These calculated values have been blurred a little, so none is exact.

The approximate HSE06+SOC conduction-band offset (In$_{0.0625}$Al$_{0.625}$Ga$_{0.3125}$As minus GaAs) for a GaAs/In$_{0.0625}$Al$_{0.625}$Ga$_{0.3125}$As heterostructure (substrate: GaAs(110)) is 0.2 eV.
In approximate HSE06, the segregation energy from bulk Al$_{0.25}$Ga$_{0.75}$As associated with the Al$_{0.25}$Ga$_{0.75}$As/GaAs(001) heterostructure with an interfacial As atom replaced by Se (1.56×10¹⁴ per cm²) is about 0.00 eV.
The predicted valence-band offset (GaSb minus Al$_{0.625}$Ga$_{0.375}$Sb) for a GaSb/Al$_x$Ga$_{1-x}$Sb (x = 0.625) heterostructure (substrate: GaSb(001)), using approximate HSE06+SOC, is 0.36 eV.
We consider the Ca$_{Y}$–H$_{i}$ pair in C-type Y$_2$O$_3$, for which the approximate HSE06 E$_{bind}$ for neutral defects (energy cost of separating the pair) is 4.66 eV.
If you need the conduction-band offset (WTeSe minus PtSSe) for a WTeSe/PtSSe heterobilayer, approximate r²SCAN+rVV10 with HSE06 band edges gives -0.30 eV.
Modelling a film of rhombohedral TiNb$_3$O$_6$(10$\bar{1}$1) on tetragonal InGaSb$_2$(100) [zincblende (110)] with approximate r²SCAN+rVV10 with HSE06 band edges, one finds that the conduction-band offset (TiNb$_3$O$_6$ minus InGaSb$_2$) is about 0.97 eV.
We report the approximate r²SCAN+rVV10 with HSE06 band edges valence-band offset (InSe minus BiTeCl) for a BiTeCl/InSe heterobilayer (remark: this method failed a lab check: barrier for holes) as about 0.43 eV.
The entry for hexagonal Co(0001) covered by cubic La(111) records the approximate r²SCAN+rVV10 interfacial work of separation as 3.6 J/m2.
The migration barrier for 3D percolation that approximate r2SCAN assigns to B migration by the vacancy mechanism in GaP (F-43m, zinc-blende, on Ga's site, paired with a vacancy of Ga, charge -3) (remark: The lowest form's or the saddle's largest moves, in the smaller cell and then in HSE06, add up to over 0.8 Å, so HSE06's value is less sure) is 2.8 eV.
With approximate PBE0, the ε(+1/-1) − E$_v$ for the Lu$_{Hf}$–S$_{O}$ pair in monoclinic HfO$_2$ (P2$_1$/c, monoclinic) (remark: a level of Lu_Hf–S_O may be missing) is 2.6 eV.
Within the approximate r2SCAN approximation, the migration barrier within the ($\bar{1}$ 0 2) plane for In$_{i}$ migration in ZrO$_2$ (P2$_1$/c, monoclinic, monoclinic, charge state +3) takes the value about 2.35 eV.
For the E$_{bind}$ for (Ti$_{Al}$-Zn$_{Al}$)$^{×}$ from Ti$_{Al}^{•}$ + Zn$_{Al}$′ (energy cost of separating the pair) of the Ti$_{Al}$–Zn$_{Al}$ pair in α-Al$_2$O$_3$, approximate PBE0 yields about 0.73 eV.
The approximate r2SCAN value of the interface segregation energy E$_{seg}$ with respect to bulk Si for substitutional Te on Ge or Si sites at the Si/Si$_{0.75}$Ge$_{0.25}$(001) heterointerface (0.83×10¹⁴ per cm²) (remark: the alloy is an ordered stand-in) is about -0.10 eV.
Q: What is the approximate HSE06 E$_c$ − ε(+1/0) for Hf on Al's site next to Hf on Al's site in alpha-Al2O3 (R-3c)? A: 1.77 eV.
The approximate HSE06 E$_{bind}$ for Fermi level in the middle of the gap (energy cost of separating the pair) for Ca on Hf's site next to a vacancy of O in monoclinic HfO2 (P21/c) is about 1.31 eV.
With the approximate r²SCAN+rVV10 with HSE06 band edges functional, the electron Schottky barrier for a cubic Co(100) contact to rhombohedral AlF$_3$(01$\bar{1}$2) (remark: this method failed a lab check: a barrier's change between two metals on one substrate) works out to 1.88 eV.
